Estimates, from a fitted model

# ML-estimated thermal conductivity λ [W/(m K)]; ML-estimated shear modulus [GPa]; ML-estimated CTE [10⁻⁶ K⁻¹]; ML-estimated mean atomic volume [Å³]; ML-estimated polycrystalline Young's modulus [GPa]
BeSiAs2, 63 60 5.3 18.75 140
potassium thiogallate (KGaS2), 2.77 14 20 24.9 37
SrSm2Te5O14, 1.06 28 15 15.93 70
TaTlAu2, 16.9 29 14 18.43 80
BeGeAs2, 37.1 55 6.2 19.59 130
Ca0.41Sr0.59F2, 4.02 36 19 15.10 90
NdCeN, 8.6 37 10 22.4 90
TiNiAs, 5.3 71 12 13.70 190
MgCO2, 9.6 48 12 10.59 120
Ba1.02La0.001F1.98, 6.7 25 20 19.91 65
YCo3.9Fe0.1P, 11.4 74 12 13.36 200
LiY0.72Lu0.28F4, 4.34 36 13 11.84 90
Hf0.5Lu0.5Al1.2, 24.1 64 12 19.53 160
CuCo0.19Sn1.81S4, 1.29 26 12 20.7 68
KCuSnF7 (space group Cmcm, No. 63), 1.69 21 17 14.19 53
V0.27Nb1.73SC (space group P63/mmc, No. 194), 16.3 100 8 13.48 260
CuGe0.1Si0.9O3, 4.75 37 6.8 11.81 100
Te3W2Se4Br8O2, 0.60 8 25 28.9 22
NSi, 101 78 6.4 12.03 190
Cs3Bi2F6Cl3, 0.427 10 31 25.2 26
Ba4Sn3S10, 0.88 19 13 27.1 49
Sn0.001Pb0.82Se1.179, 0.64 15 18 28.0 39
Cd0.83Sr0.17F2, 1.57 30 19 13.46 79
Zr3Sb4Fe3, 4.26 59 12 18.84 150
AgBS2, 1.51 23 9 16.60 62
Ba3Zr2MoO9, 4.15 90 8 14.20 230
PtW3S8, 13.9 34 10 18.65 80
Si2Te6Fe3, 1.92 16 14 24.9 43
ScCoSb, 4.63 59 12 18.05 150
Yb1.8Ti0.2FeS4, 1.62 30 10 21.4 77
Bi2TiO5, 1.63 41 9 14.52 100
SiP3, 21.8 43 10 16.79 110